Estimates from a network trained on simulations:

FeCuSe3 (R-3c, rhombohedral), Cu_Fe–Fe_Cu double antisite, charge: 0 | ML-DFT (r2SCAN) | energy to exchange two nearby atoms: 0.39 eV
LaInMo2O8 (P-3m1, trigonal) | ML-r2SCAN+U and HSE06 | electronic permittivity: 3.27
1L-WSe2–amorphous Lu2Zn2O5 interface | ML-r2SCAN with hybrid band edges (remark: a learned potential made the glass; this method failed a lab check) | electron barrier: 1.20 eV
ZrPt3/N-terminated diamond (001) Schottky junction | ML-r2SCAN with HSE06 band edges (remark: this method failed a lab check) | electron barrier: 3.42 eV